Predictions of a model fitted to DFT for real and hypothetical materials (not simulated directly):

In0.875Al0.125P/In0.1875Al0.75Ga0.0625As heterojunction grown on InP(001); ML-HSE06 + SOC (remark: this method failed a lab check); valence-band edge of In0.875Al0.125P above that of In0.1875Al0.75Ga0.0625As -0.2 eV
Pd(001) bonded to LiGaO2(100); ML-r²SCAN+rVV10 with HSE06 band edges; φ_Bn 2.2 eV
SmSnO (P4/nmm), (001) surface; ML-r2SCAN meta-GGA; work function 4.8 eV
Hf3Pb on amorphous SiO2; ML-r2SCAN meta-GGA (remark: a learned potential made the glass; this method failed a lab check); Φ_m,eff 4.0 eV
gunningite (ZnSO4·H2O), neutral V_O, in the oxygen-rich limit; ML-r2SCAN meta-GGA; ΔE_f 2.9 eV
La6Pt5 (Immm, #71); ML-r2SCAN meta-GGA; B_0 70 GPa
MgTi2(Sb2S6)2 (C2), at 300 K; ML-r2SCAN meta-GGA; lattice thermal conductivity without isotope scattering 1.2 W m⁻¹ K⁻¹
GaSi6P (R3m, #160); ML-r²SCAN+rVV10; B_0 94 GPa
amorphous Si64Al25B8P3 oxide; ML-r²SCAN+rVV10 (remark: a learned potential made the glass); Young's modulus 69 GPa
Li2MgSn (F-43m), (111) surface; ML-r2SCAN meta-GGA; ΔE_ads(H2O) at the r²SCAN level -0.8 eV
Ge0.90625Sn0.09375/Si0.15625Ge0.84375 on Si0.5Ge0.5(001); ML-HSE06 + SOC (remark: this method failed a lab check); valence-band edge of Ge0.90625Sn0.09375 above that of Si0.15625Ge0.84375 0.4 eV
amorphous SiO2/HfO2 with a mixed-oxide dipole layer (50% Tc, 50% Ti); ML-r2SCAN meta-GGA (remark: a learned potential made the glass; this method failed a lab check; the HfO2 is largely crystalline); ΔVt -0.22 V
Ag2MgSiS4 (I-4, #82), C_S, at the defect's most favorable μ limit; ML-r²SCAN with HSE06 band edges (remark: further charges may be stable); E_form (E_F at midgap) 4.1 eV
DyCu4Be (P63mc, #186); ML-r2SCAN meta-GGA (remark: 4f levels left out); estimated E_g 0.0 eV
Ba2Mg16ZrNbAu4 (P1); ML-r2SCAN meta-GGA; ΔE_f -0.2 eV atom⁻¹
ordered Cs0.5Li0.5CaCl3 (P2/c, #13); ML-HSE06 hybrid DFT; estimated E_g 6.9 eV